formula  symmetry  method  heat of formation [eV atom⁻¹]
Y₆BiP₂S₃  P2, #3  ML-r2SCAN  -1.92
ordered ZrTe₁.₅Se₀.₅  P-3m1, #164  ML-r²SCAN+rVV10  -1.18
Ag2PTeS4  P1  ML-r²SCAN+rVV10  -0.12
KLi₈Co₁₅Sc₈Tc₁₆  P1, #1  ML-r²SCAN+rVV10  -0.07
Cs2RaSrAs2  Pmc21  ML-r²SCAN+rVV10  -0.93
PtZn₇Fe₈  C2/m, #12  ML-r2SCAN  -0.04
Mn4Ge4Pd21Pt3  C2/m  ML-r2SCAN  -0.38
Zr9Ti3Sr11  Cm  ML-r2SCAN  0.17
Ba₂AgAl₄Ge₃  P-4m2, #115  ML-r2SCAN  -0.36
Sc₂Zr  Cmcm, #63  ML-r2SCAN  0.04
ordered Ba₀.₅Ca₀.₅Ga₂O₄  Imm2, #44  ML-r2SCAN  -2.47
Ca₄Mn₄Zn₂₂In₅Ag₂  P2/m, #10  ML-r2SCAN  -0.17